Estimates for ideal, clean interfaces

We ran ML-estimated r2SCAN+rVV10 on half-Heusler TmNiSb (110) with an orthorhombic La3TaO7 (100) overlayer and found that its work of separation W_sep is 1.2 J/m2.
When Pm-3m SmRh(111) on P63/mcm Y5Ge3(0001) is calculated with ML-estimated r2SCAN+rVV10, the work of separation W_sep is 3.1 J/m2.
When tetragonal MoO2 (100) with a hexagonal Re (0001) overlayer is calculated with ML-estimated r2SCAN+rVV10, the work of separation W_sep is 3.3 J/m2.
When Pbcn W2C(010) on R3m InSe(0001) is calculated with ML-estimated r2SCAN+rVV10 (remark: this method failed a lab check: work of separation), the work of separation W_sep is 1.5 J/m2.